Within ML-r2SCAN, crystalline W3Cr on amorphous ZrO2 with 2 O/nm² between them (remark: a learned potential made the glass) is found to have an unrelaxed work of adhesion of 3.15 J m⁻².